These notes report only estimates from a machine-learned model of what the named methods would give, not calculations or measurements. Some random noise has been added.

If ML-predicted HSE06 is used for a vacant site bordered by one Al and three B in substitutional positions in germanium, the resulting total binding energy (neutral cluster relative to all its separate neutral parts, positive if bound) is about 0.58 eV.
Here the relaxed work of separation (impurity left on the energetically preferred surface) for the interface between CuAu(101) and Zr-ended ZrB2(0001) (aluminium diboride structure) containing Cl at a dose of 9.0e14 cm^-2 (remark: this method has passed no lab check, and failed one on pairs that react) is given by ML-predicted r2SCAN+rVV10 as about 0.5 J/m².
We consider C at an interstitial site adjacent to one Zr atom in place of a host Si atom in silicon, for which the ML-predicted HSE06 binding energy (cost of moving the two defects far apart, all species neutral) is about 2.1 eV.
This section concerns the Bi_Ge substitutional defect and an extra N atom between lattice sites in adjacent positions in the SiGe, ordered as zinc blende (the real alloy is random) lattice, whose complex binding energy (sum of the two neutral formation energies minus that of the neutral pair) in ML-predicted HSE06 is 0.91 eV.
The interfacial dopant segregation energy that ML-predicted r2SCAN assigns to one Cr atom in an interstitial position where Os meets Si(001) (remark: an idealized interface) is -1.9 eV.
